According to ML-r²SCAN+rVV10 with HSE06 band edges, AlSb(100)/BaO2(110) has a VBO (AlSb relative to BaO2) of 2.61 eV.
At the ML-r²SCAN+rVV10 with HSE06 band edges level, LaBO3(011)/Ag2SO4(111) shows a VBO (LaBO3 relative to Ag2SO4) of -0.85 eV.
At the ML-r²SCAN+rVV10 with HSE06 band edges level, GaP(110)/NaMgF3(010) shows a VBO (GaP relative to NaMgF3) of 5.25 eV.
At the ML-r²SCAN+rVV10 with HSE06 band edges level, Pnma LaFeO3(100) on I-42d CuGaSe2(101), fit 2 shows a VBO (LaFeO3 relative to CuGaSe2) of -1.97 eV.
According to ML-r²SCAN+rVV10 with HSE06 band edges, K3Sb(0001)/CuGaS2(110) has a VBO (K3Sb relative to CuGaS2) of 1.46 eV.
At the ML-r²SCAN+rVV10 with HSE06 band edges level, Fm-3m RbI(100) on Fm-3m NaCl(100), fit 2 shows a VBO (RbI relative to NaCl) of 1.61 eV.
At the ML-r²SCAN+rVV10 with HSE06 band edges level, Fm-3m SrF2(110) on I4/mmm PbF4(001) shows a VBO (SrF2 relative to PbF4) of 2.37 eV.
According to ML-r²SCAN+rVV10 with HSE06 band edges, Ibam Ba2ZnAs2(010) on P-4m2 HgCdTe2(112) [zincblende (110)] has a VBO (Ba2ZnAs2 relative to HgCdTe2) of 0.33 eV.
At the ML-r²SCAN+rVV10 with HSE06 band edges level, F-43m BN(110) on Fm-3m NaF(100) shows a VBO (BN relative to NaF) of 2.80 eV.
At the ML-r²SCAN+rVV10 with HSE06 band edges level, Ge2ON2(010)/Si(111) shows a VBO (Ge2ON2 relative to Si) of -2.32 eV.
At the ML-r²SCAN+rVV10 with HSE06 band edges level, ZrSe3(001)/CaH2(011) shows a VBO (ZrSe3 relative to CaH2) of 0.25 eV.
At the ML-r²SCAN+rVV10 with HSE06 band edges level, SrAl4O7(100)/SnO2(100) shows a VBO (SrAl4O7 relative to SnO2) of 0.74 eV.
At the ML-r²SCAN+rVV10 with HSE06 band edges level, BaGeO3(001)/BaAgSb(10-12) shows a VBO (BaGeO3 relative to BaAgSb) of -4.58 eV.
At the ML-r²SCAN+rVV10 with HSE06 band edges level, R-3m Ba3Nb2O8(01-15) on F-43m ZnSe(110) shows a VBO (Ba3Nb2O8 relative to ZnSe) of -2.55 eV.
At the ML-r²SCAN+rVV10 with HSE06 band edges level, F-43m LuNiSb(110) on I4/mmm Ba2SnO4(001) shows a VBO (LuNiSb relative to Ba2SnO4) of 3.86 eV.
According to ML-r²SCAN+rVV10 with HSE06 band edges, SrMoO4(001)/ZnTe(100) has a VBO (SrMoO4 relative to ZnTe) of -4.14 eV.
At the ML-r²SCAN+rVV10 with HSE06 band edges level, hexagonal CdSe(10-10)/KLuS2(10-11) shows a VBO (CdSe relative to KLuS2) of 0.25 eV.
At the ML-r²SCAN+rVV10 with HSE06 band edges level, P4/nmm BaHCl(001) on R-3 CaPdF6(10-11) shows a VBO (BaHCl relative to CaPdF6) of 3.05 eV.
At the ML-r²SCAN+rVV10 with HSE06 band edges level, TiO2(101) (I4_1/amd)/Ba3W2O9(01-12) shows a VBO (TiO2 relative to Ba3W2O9) of -0.11 eV.
According to ML-r²SCAN+rVV10 with HSE06 band edges, Fm-3m BaSe(100) on P63/mmc WS2(0001) has a VBO (BaSe relative to WS2) of 0.42 eV.
At the ML-r²SCAN+rVV10 with HSE06 band edges level, MgI2(0001)/K2Se(111) shows a VBO (MgI2 relative to K2Se) of -2.77 eV.
According to ML-r²SCAN+rVV10 with HSE06 band edges, Al5C3N(0001)/Ba2PbO4(001) has a VBO (Al5C3N relative to Ba2PbO4) of 1.84 eV.
At the ML-r²SCAN+rVV10 with HSE06 band edges level, Fm-3m ThO2(110) on Im-3 CoSb3(110) shows a VBO (ThO2 relative to CoSb3) of -3.32 eV.
According to ML-r²SCAN+rVV10 with HSE06 band edges, Cu3VS4(110)/MgTe2O5(001) has a VBO (Cu3VS4 relative to MgTe2O5) of 0.64 eV.